Estimates, from a fitted model

# ML-estimated Young's modulus [gigapascals]; ML-estimated Debye temperature [K]; ML-estimated bulk modulus [GPa]; ML-estimated shear modulus [GPa]; ML-estimated enthalpy of formation ΔH_f [eV/atom]
Sr3B2Rh2 67 244 59 26.1 -0.42
H9SC3 [R-3] 10.0 248 7.0 3.97 -0.08
cerium ruthenium oxide (CeRu2O6) 160 420 180 60 -1.9
SnO1.8S0.2 176 435 150 69 -1.8
Hf0.13Nb0.87B2 533 814 290 221 -0.77
Ti2P2NO3 141 492 90 55 -2.1
Sc0.41Yb1.59Si2O7 193 516 150 69 -3.5
titanium tungsten carbide (Ti0.8W0.2C) 502 795 270 212 -0.8
La0.06Y0.94 59 228 40 23.6 -0.07
titanium manganese chloride (Ti0.75Mn2Cl0.25) 172 425 120 71 -0.40
nickel carbide (Ni2C) 189 448 220 72 0.07
Zn-Co compound ZnCo2 163 389 150 60 -0.05
LuN2O2 93 305 80 35.5 -1.7
Nb0.6V0.4C0.88 447 753 280 187 -0.67
Nb-Ni-V compound NbNiV 200 378 210 71 -0.15
Fe0.78Mn0.22 [Fm-3m] 209 437 140 80 0.01
praseodymium cobalt phosphide (Pr2Co12P7) 235 464 180 90 -0.77
zirconium hafnium titanium oxide (ZrHf4TiO4) 254 387 190 101 -2.3
Ta-Co-Al-Ga compound Ta0.33Co0.22Al0.4455Ga0.0045 273 428 180 108 -0.44
NdMn0.4Ir1.6Si2 224 336 160 89 -1.0
Eu-Cu-Ga compound EuCu4Ga 96 264 90 36.3 -0.25
Ti0.7CW0.3 [No. 225] 518 786 290 220 -0.77
Hf1.9Ni2Sn1.1 197 318 160 73 -0.60
CsCd2AgSeS2 40.9 179 34 15.4 -0.80
Ta3Ti2C2O3 336 478 250 133 -1.9
titanium tungsten carbide (Ti0.67W0.33C) 522 760 290 221 -0.75
Pd-Al compound PdAl5 140 444 100 51 -0.37
Nb-Mn compound Nb1.51Mn1.49 228 433 170 90 -0.14
Ti2Ga4Sb3Au3 85 208 90 30.9 -0.32
Ru2SbC 213 342 200 84 -0.04
Fe-Ga compound Fe0.68Ga0.32 166 392 140 62 -0.13
Cu-Rh compound Cu5Rh2 161 345 170 58 0.00